ML estimates for real and hypothetical materials

crystal & method & remark & predicted Tauc band gap [eV] \\
\hline
amorphous Zr60Ba18Ta17Mo5 oxide & ML-r2SCAN with HSE06's shift & a learned potential made the glass; this method failed a lab check & 4.56 \\
a-Te$_{59}$S$_{33}$Si$_{8}$ & ML-r2SCAN with HSE06's shift & a learned potential made the glass; this method failed a lab check & 0.67 \\
a-B$_{2}$O$_{3}$-SiO$_{2}$-Al$_{2}$O$_{3}$ (molar ratio 29.5:48.5:22) & ML-r2SCAN with HSE06's shift & a learned potential made the glass; this method failed a lab check & 7.09 \\
a-SnO$_{2}$-SiO$_{2}$-ZnO (molar ratio 36:32:32) & ML-r2SCAN with HSE06's shift & a learned potential made the glass; this method failed a lab check & 3.13 \\
amorphous Hf87W9Ta4 oxide & ML-r2SCAN with HSE06's shift & a learned potential made the glass; this method failed a lab check & 4.35 \\
amorphous Sn77S12B7Ti4 oxide & ML-r2SCAN with HSE06's shift & a learned potential made the glass; this method failed a lab check & 2.81 \\
a-Lu$_{2}$O$_{3}$-Ta$_{2}$O$_{5}$-Y$_{2}$O$_{3}$-B$_{2}$O$_{3}$ (molar ratio 46:33:14:7) & ML-r2SCAN with HSE06's shift & a learned potential made the glass; this method failed a lab check & 5.04 \\
a-Mg$_{0.61}$La$_{0.31}$Si$_{0.08}$O$_{1.14}$N$_{0.06}$ & ML-r2SCAN with HSE06's shift & a learned potential made the glass; this method failed a lab check & 4.38 \\